| Formula | Symmetry | Theory | Result |
|---|---|---|---|
| PbSnTiZrO8 | P2_1 | ML-DFT (r2SCAN) | max. coupling kt² 1.2 % |
| Ag3CoNa4Ge4 | Pm | ML-DFT (r2SCAN) | Young's modulus E 52 GPa |